These calculated values have been blurred a little, so none is exact.

Here the interfacial work of separation for ZrN(100) [Fm-3m]/GeSb₂Te₄(0001) [R-3m] (remark: this method failed a lab check: work of separation) is given by approximate r²SCAN+rVV10 as about 0.22 J m-2.
Note on Ir(001) on top of zircon-structured ZrSiO₄(100) (remark: this method failed a lab check: a work of adhesion's change between two substrates): interfacial work of separation with approximate r²SCAN+rVV10 is about 1.0 J m-2.
Here the interfacial work of separation for Nd(0001) [P6₃/mmc]/SiO₂(101) [I-42d] (remark: this method failed a lab check: work of separation) is given by approximate r²SCAN+rVV10 as about 1.69 J m-2.
Our approximate r²SCAN+rVV10 estimate of the interfacial work of separation for La₂Si₂O₇(011) [P2₁/c]/TaON(100) [P2₁/c] is about 1.18 J m-2.
Modelling Cmcm La3TaO7(110) on Cmcm AgCuS(100) with approximate r²SCAN+rVV10, one finds that the interfacial work of separation is 1.27 J m-2.
Approximate r²SCAN+rVV10 puts the interfacial work of separation for Na(110) on top of antifluorite-structured Na₂O(111) (remark: this method failed a lab check: a work of adhesion's change between two substrates) at about 0.21 J m-2.
The predicted interfacial work of separation for Hf(0001) on top of rock salt-structured NaCl(110) (remark: this method failed a lab check: a work of adhesion's change between two substrates), using approximate r²SCAN+rVV10, is 0.88 J m-2.
